# A fitted model's guesses for materials that may not exist (not calculations)

ML-r2SCAN+rVV10 predicts that amorphous Si41Se45Te14 (remark: a learned potential made the glass) has a formation energy relative to the pure elements of -0.24 eV/atom.
ML-r2SCAN+U and HSE06 gives Bi₂CoMnO₆ in #14 a static k value of 53.2.
ML-r2SCAN meta-GGA gives Mg₁₁(AlN₂)₂N₆ in #136 (remark: without LO-TO splitting) a highest Γ-point phonon frequency of 809 cm-1.
ML-r2SCAN meta-GGA gives KSbSe2 in R-3m a me* of 0.227 m_0.
ML-r2SCAN meta-GGA gives glassy 29Y₂O₃·47.3SiO₂·12.2Sc₂O₃·11.5Al₂O₃ (remark: a learned potential made the glass) an energy of formation (E_form) of -3.43 eV/atom.
ML-r2SCAN+D3 gives glassy Si₇As₂₇Te₆₆ (remark: a learned potential made the glass) an energy of formation (E_form) of 0.10 eV/atom.
ML-r2SCAN meta-GGA gives Ba₇Nb(BO₃)₆ in #148 a me* of 9.6 m_0.
ML-r2SCAN+rVV10 gives Mg₂SnSeI₄ in #6 a static k value of 15.0.
ML-r2SCAN meta-GGA gives Mg₃TiAl₆Ga₁₈Re₃ in #15 a bulk modulus K of 100 GPa.
ML-DD-RSH-CAM predicts that an O dopant on a C site in MgC₂ (magnesium dicarbide) in #96 (remark: further charges may be stable) has a (1+/0) donor level above the valence band of 2.12 eV.
ML-r2SCAN+rVV10 with HSE06 band edges predicts that a P2/c MgWO₄(110)/Ima2 Ca₂Al₂O₅(010) stack has a valence band offset of the film with respect to the substrate of -1.41 eV.
ML-r2SCAN+rVV10 predicts that C7Zn11KO9S in C2 has a mh* of 4.0 m_0.